{"formula": "Ga2MgSe4", "sg": "Amm2, no. 38", "case": "at 300 K", "xc": "ML-r²SCAN", "lattice thermal conductivity κ_l in the absence of isotopic disorder [W/(m·K)]": 7.2}
{"formula": "Ta2C/InAs (100) interface", "xc": "ML-r²SCAN", "interfacial energy σ [J/m^2]": 1.09}
{"formula": "NiTaB2", "sg": "Pnma, no. 62", "xc": "ML-r²SCAN", "direction-averaged coefficient of linear thermal expansion (CLTE) at 300 K [ppm/°C]": 6.1}
{"formula": "(100)-oriented MnLiCsS2 surface", "sg": "I-4m2, no. 119", "xc": "ML-LDA", "surface energy γ [J/m^2]": 0.56}
{"formula": "AlMgSiTiOx glass (Al:Mg:Si:Ti = 69:21:6:4)", "xc": "an ML model of a learned potential", "volumetric mass density [g/cc]": 2.87}
{"formula": "cubic CaO (100) on top of cubic InP (111)B", "xc": "ML-r2SCAN+rVV10", "remark": "this method failed a lab check", "interface separation energy [J/m^2]": 0.89}
{"formula": "ordered ZnSiAs0.5P1.5", "sg": "C2, no. 5", "case": "C substituting for As, in the growth that favours it most", "xc": "ML-r2SCAN with HSE06 band edges", "remark": "further charges may be stable", "formation energy for E_F in the middle of the band gap [eV]": 1.65}
{"formula": "BeCdSe2", "sg": "P3m1, no. 156", "xc": "ML-r²SCAN", "bulk modulus K [GPa]": 61}
{"formula": "(114)-oriented Tm2BaTe4 surface", "sg": "Pnma, no. 62", "case": "from the bulk band edges", "xc": "ML-HSE06", "remark": "4f levels left out", "ionization potential [eV]": 5.09}
{"formula": "VBO4", "sg": "P-1, no. 2", "case": "vanadium vacancy hopping, ion charge: 2, path: the easiest", "xc": "ML-HSE06 on a learned potential's paths", "migration barrier [eV]": 2.05}
{"formula": "AlSiAsO6", "sg": "P42nm", "case": "(110) surface, from the bulk band edges", "xc": "ML-HSE06", "ionization potential [eV]": 9.62}
{"formula": "R-3c AlF3(01-12) on Pnma SnSe(100)", "xc": "ML-r2SCAN+rVV10 with HSE06 band edges", "barrier height for holes going from the film to the substrate [eV]": -7.25}